Estimates, from a fitted model

Each compound, then its ML-estimated Young modulus [GPa]
Ti5.061Ge2.477Ag0.0185Al0.4435 199
ZrYbMn [Im-3m, cubic] 70
O7Sr3Zr2 192
Dy2Sn2Co 115
Hf0.9Zr0.1C0.86O0.1 416
Ge0.91Sn0.09 104
Sr2FeSN2 [Pmmm, orthorhombic] 95
Nb2AlN 282
TaSi 295
TiNi12 228
Ti2Nb3S2N3 282
Mn2RhV4As4 154
Zr0.25Ce0.75 41.5
Ag0.93Cu0.07 90
Gd2SrIn2O7 167
Er2Si2S7 67
BaHf(NO3)2 49.6
TlInO2 [I-42d] 63
PrIn3C3 150
Au3Sn 60
Nb0.7Mn2.3 212
Ti0.8Si0.2 191
Sr2ScFeS5 73
Ta0.84V0.16C 512